Cmc21 Bi2GeO5(100) on Fddd Ag2SeO4(001)
functional: ML-r2SCAN+rVV10
remark: this method failed a lab check
W_sep: 0.97 J/m^2

barium magnesium silver silicide BaMg2AgSi (space group I4mm)
functional: ML-DFT (r2SCAN)
bulk modulus: 46.1 GPa

Y4VCrPO11 (space group C2), chlorine on the oxygen site
functional: ML-r2SCAN with HSE06 band edges
remark: further charges may be stable
(+1/0) defect level above the top of the valence band: 1.61 eV

Ni(100) contact to ML PtSe2
functional: ML-r2SCAN+rVV10 with HSE06 band edges
remark: this method failed a lab check
n-type barrier height: 1.11 eV

β-NaFeO2-type cadmium germanium nitride, magnesium on the germanium site
functional: ML-r2SCAN with HSE06 band edges
remark: further charges may be stable
(0/−1) defect level above the top of the valence band: 0.83 eV

non-crystalline Si0.76Ta0.24O1.935N0.123
functional: ML-DFT (r2SCAN)
remark: a learned potential made the glass
estimated E_g including tail states: 3.21 eV

copper plutonium bromide CuPuBr6 (space group R3m)
functional: ML-hybrid DFT (HSE06)
estimated band gap: 1.07 eV

Hf2TiC3 (space group I4/mmm), (100) surface
functional: ML-RPBE
DFT-RPBE adsorption energy E_ads of N: -0.16 eV

non-crystalline 83.7SiO2·13.4La2O3·2.9Ta2O5
functional: an ML model of a learned potential
density ρ: 3.45 g/cc

Li5Au4Sn intermetallic (space group P4/mmm)
functional: ML-DFT (r2SCAN)
Drude plasma energy ħΩ_p: 7.03 eV

non-crystalline Sb28Te12Se60
functional: ML-r2SCAN with HSE06's shift
remark: a learned potential made the glass; this method failed a lab check
estimated E_Tauc: 1.02 eV

strontium rhodium oxide SrRh2O4 (space group Fd-3m), (100)-oriented surface, from the bulk band edges
functional: ML-DFT (r2SCAN)
VBM depth below vacuum: 3.74 eV